Surrogate-model predictions

| compound | theory | remark | result |
|---|---|---|---|
| hexagonal Tc(10-11)/orthorhombic Y4C5(010) | ML-r2SCAN+rVV10 | - | work of separation per unit area 4.1 J m-2 |
| TiO2(112) (I4_1/amd)/cubic Cu3TaS4(100) | ML-r2SCAN+rVV10 | - | work of separation per unit area 0.5 J m-2 |
| I-42d CuInSe2(101) on P2/c InNbO4(010) | ML-r2SCAN+rVV10 | - | work of separation per unit area 0.7 J m-2 |
| cubic HoTl(100)/tetragonal Cu2CdGeSe4(001) | ML-r2SCAN+rVV10 | this method failed a lab check: work of separation | work of separation per unit area 2.9 J m-2 |
| I4/mcm RbN3(001) on Pm-3m CsAu(110) | ML-r2SCAN+rVV10 | - | work of separation per unit area 0.4 J m-2 |
| Pm-3m TiRu(110) on Fd-3m TiW(100) [bcc (100)] | ML-r2SCAN+rVV10 | - | work of separation per unit area 4.5 J m-2 |
| Os(0001) on Ti-ended Ti2AlN(0001) (211 MAX structure) | ML-r2SCAN+rVV10 | this method has passed no lab check, and failed one on pairs that react | interface separation energy 6 J m-2 |
| hexagonal Ti3Al(10-10)/cubic V(100) | ML-r2SCAN+rVV10 | - | work of separation per unit area 4.2 J m-2 |
| CuAl2-structured W2B(101)/CuPd(110) interface | ML-r2SCAN+rVV10 | this method has passed no lab check, and failed one on pairs that react | interface separation energy 4.3 J m-2 |
| P63/mmc WB2(0001) on Pm-3m PrHg(110) | ML-r2SCAN+rVV10 | - | work of separation per unit area 3 J m-2 |
| trigonal Tm2O2S(0001)/rhombohedral Ba3P2O8(0001) | ML-r2SCAN+rVV10 | - | work of separation per unit area 0.5 J m-2 |
| tetragonal Cu2CdGeTe4(001)/tetragonal Ba2CaWO6(110) | ML-r2SCAN+rVV10 | - | work of separation per unit area 1 J m-2 |
| hexagonal Sr(10-10)/orthorhombic Pd2B(110) | ML-r2SCAN+rVV10 | - | work of separation per unit area 2.5 J m-2 |
| cubic NiO(100)/tetragonal CaHCl(001) | ML-r2SCAN+rVV10 | - | work of separation per unit area 0.4 J m-2 |
| Fm-3m MgO(100) on R-3m RbLaS2(10-14) | ML-r2SCAN+rVV10 | - | work of separation per unit area 0.5 J m-2 |
| P4/mbm YB4(100) on Pm-3m Ti3InN(100) | ML-r2SCAN+rVV10 | - | work of separation per unit area 2.7 J m-2 |
| tetragonal CdGeAs2(100)/tetragonal AgInSe2(103) | ML-r2SCAN+rVV10 | - | work of separation per unit area 0.8 J m-2 |
| cubic HfIr3(111)/orthorhombic InI(010) | ML-r2SCAN+rVV10 | this method failed a lab check: work of separation | work of separation per unit area 1.7 J m-2 |
| cubic ZrN(100)/hexagonal PbI2(0001) [4H polytype] | ML-r2SCAN+rVV10 | this method failed a lab check: work of separation | work of separation per unit area 0.5 J m-2 |
| rhombohedral KYS2(10-14)/cubic PbS(100) | ML-r2SCAN+rVV10 | - | work of separation per unit area 0.9 J m-2 |
| rhombohedral Bi2Te3(0001)/hexagonal SrCuAs(0001) | ML-r2SCAN+rVV10 | - | work of separation per unit area 0.9 J m-2 |
| rhombohedral Ti5Al2C3(0001)/trigonal Ni2In3(0001) | ML-r2SCAN+rVV10 | - | work of separation per unit area 3.2 J m-2 |
| cubic C(110)/tetragonal InGaSb2(100) [zincblende (110)] | ML-r2SCAN+rVV10 | - | work of separation per unit area 2.6 J m-2 |
| W(110) (Pm-3n)/cubic KF(100) | ML-r2SCAN+rVV10 | this method failed a lab check: work of separation | work of separation per unit area 0.7 J m-2 |
| Ga2O3(010) (β-gallia type)/K(110) interface | ML-r2SCAN+rVV10 | this method failed a lab check: a work of adhesion's change between two substrates | interface separation energy 1.5 J m-2 |
| Im-3m Mo(110) on C2/m Ta2Te3(20-1) | ML-r2SCAN+rVV10 | - | work of separation per unit area 1.6 J m-2 |
| hexagonal Y5Si3(10-10)/rhombohedral LiPb(01-12) | ML-r2SCAN+rVV10 | - | work of separation per unit area 1.8 J m-2 |
| TiSi2(010) (Cmcm)/hexagonal Er(10-10) | ML-r2SCAN+rVV10 | - | work of separation per unit area 3.6 J m-2 |
| tetragonal ZrS(001)/cubic Pb(100) | ML-r2SCAN+rVV10 | - | work of separation per unit area 0.7 J m-2 |
| cubic K(110)/rhombohedral As(0001) | ML-r2SCAN+rVV10 | - | work of separation per unit area 0.7 J m-2 |
| cubic Ca4Al6O13(100)/cubic CaS(100) | ML-r2SCAN+rVV10 | - | work of separation per unit area 0.8 J m-2 |
| tetragonal Sn(110)/orthorhombic YGe3(010) | ML-r2SCAN+rVV10 | - | work of separation per unit area 1.8 J m-2 |